Calculated results with some random noise added

| Crystal | Case | Method | +2/+1 transition level relative to the CBM (downward) [eV] |
|---|---|---|---|
| sapphire (Al2O3) | substitutional zinc on the aluminum sublattice next to a H_i interstitial | approximate HSE06 | 7.37 |